ML estimates for possibly hypothetical materials (not calculations):

Task: estimate the ML-hybrid DFT (HSE06) result for a-Al23Ge16.6O45.9N14.5 (remark: a learned potential made the glass).
Answer: predicted E_gap (incl. tail states) 3.88 eV

Task: estimate the ML-DFT-PBEsol result for the (001) surface of Ni9ZnSb2 (P4/mmm).
Answer: surface formation energy 1.88 J/m²

Q: What does ML-hybrid DFT (HSE06) give for N_i in AcAlN2 (P3m1, no. 156) (remark: further charges may be stable)?
A: The E(-1/0) - E_VBM is 1.16 eV.

Task: estimate the ML-r²SCAN and r²SCAN+rVV10 result for BaCe2Si2S8 (I-4, no. 82).
Answer: static εr 13.5

Task: estimate the ML-r²SCAN+rVV10 result for a-Al17.4Hf11.3In9.1O62.3 (remark: a learned potential made the glass).
Answer: density 6.29 g/cm3

Task: estimate the ML-DFT (r2SCAN) result for Ba4Au3In (Pmm2, no. 25).
Answer: plasma frequency ωp 2.83 eV

Task: estimate the ML-DFT (r2SCAN) result for GaIr on an a-ZrO2 substrate (remark: a learned potential made the glass; this method failed a lab check).
Answer: Φm,eff 4.17 eV

Q: What does ML-r²SCAN+rVV10 give for KLu2CuTeSe3 (Cmc21, no. 36)?
A: The shear elastic modulus is 27.6 GPa.

Task: estimate the ML-r²SCAN+rVV10 with HSE06 band edges result for Fd-3m Si(110) on R-3m AgScO2(01-12).
Answer: VBO (Si − AgScO2) 2.02 eV

Q: What does ML-r²SCAN+rVV10 give for a-La19.4Hf15.7Ge1.5O63.4 (remark: a learned potential made the glass)?
A: The modulus of elasticity in tension is 100 GPa.

Q: What does ML-r²SCAN+rVV10 with HSE06 band edges give for monolayer GeSe on As(01-12) (remark: this method failed a lab check)?
A: The n-type Schottky barrier height is 1.17 eV.

Q: What does ML-DFT (r2SCAN) give for Ba3CoNi7As13 (P-62m, no. 189)?
A: The predicted VBM–CBM gap is 0.00 eV.